# Neural-network predictions for materials that may not exist (not first-principles results)

| Formula | Space group | Case | Method | Percentage contribution of tunneling to thermal conductivity |
|---|---|---|---|---|
| Ba2HfSe2Te2 | I4/mmm | 300 K | ML-r2SCAN+rVV10 | 8.2 |
| Sc3Sb2AsS9 | R3c | 300 K | ML-r2SCAN | 20.6 |